{"formula": "rhombohedral Ca3Sc2(SO3)6", "sg": "R-3c", "xc": "ML-r2SCAN", "electron effective mass m_n* (density of states) [m0]": 9}